ML-r2SCAN with HSE06 band edges gives the Pd2As/diamond(001) metal-semiconductor junction (remark: this method failed a lab check) an electron barrier of 4.4 eV. ML-r2SCAN with HSE06 band edges gives the ZrCu5/CdS(000-1) metal-semiconductor junction (remark: this method failed a lab check) an electron barrier of 0.4 eV. ML-r2SCAN with HSE06 band edges predicts that PdAs2 on diamond(111) (remark: this method failed a lab check) has an electron barrier of 4.1 eV. ML-r2SCAN with HSE06 band edges predicts that the Ta2Ni/Si(110) metal-semiconductor junction (remark: this method failed a lab check) has an electron barrier of 0.5 eV. ML-r2SCAN with HSE06 band edges gives the SrSi/GaN(000-1) metal-semiconductor junction (remark: this method failed a lab check) an electron barrier of 1.3 eV. ML-r2SCAN with HSE06 band edges gives YGe on 4H-SiC(0001) (remark: this method failed a lab check) an electron barrier of 1.1 eV. ML-r2SCAN with HSE06 band edges gives Mg2Y on AlGaN2(10-10) (remark: this method failed a lab check) an electron barrier of 1.7 eV. ML-r2SCAN with HSE06 band edges gives the Sc5Si3/Si(001) metal-semiconductor junction, with segregated F (remark: this method failed a lab check) an electron barrier of 0.2 eV. ML-r2SCAN with HSE06 band edges predicts that the TaB/Ga2AsP(110) metal-semiconductor junction (remark: this method failed a lab check) has an electron barrier of 0.9 eV. ML-r2SCAN with HSE06 band edges predicts that the RhPb2/Si(001) metal-semiconductor junction, with segregated Sb (remark: this method failed a lab check) has an electron barrier of 0.5 eV. ML-r2SCAN with HSE06 band edges predicts that PdGa5 on Ga2AsSb(001) (remark: this method failed a lab check) has an electron barrier of 0.2 eV. ML-r2SCAN with HSE06 band edges predicts that the LaS/CdS(000-1) metal-semiconductor junction (remark: this method failed a lab check) has an electron barrier of 0.2 eV. ML-r2SCAN with HSE06 band edges predicts that the Ti4P3/CdSe(000-1) metal-semiconductor junction (remark: this method failed a lab check) has an electron barrier of 0.1 eV. ML-r2SCAN with HSE06 band edges predicts that the HfRh3/AlGaN2(10-10) metal-semiconductor junction (remark: this method failed a lab check) has an electron barrier of 2.0 eV. ML-r2SCAN with HSE06 band edges gives MoSi2 on Ge(111) (remark: this method failed a lab check) an electron barrier of 0.7 eV. ML-r2SCAN with HSE06 band edges gives NbB2 on Si(001), with segregated F (remark: this method failed a lab check) an electron barrier of 0.5 eV.